Estimates, from a fitted model

For each compound: ML-estimated forbidden gap [electronvolts]; ML-estimated total thermal conductivity [W/(m K)]; ML-estimated Debye characteristic temperature [K]
Rb3Cs(MoO4)2, 4.72, 1.2, 200
Cr0.95Re0.05Si2, 0.41, 10, 780
Rb1.56Ni4.55Ti3.45O16, 1.31, 3.2, 450
Yb0.8Y0.2O, 0.14, 2.4, 380
YCo2I2O9, 2.86, 1.5, 320
LiZnCoO3 [#2], 1.97, 4.3, 530
Ga2Se0.7Te2.3, 1.24, 1.8, 200
V1.4As0.6O5, 2.42, 3.6, 450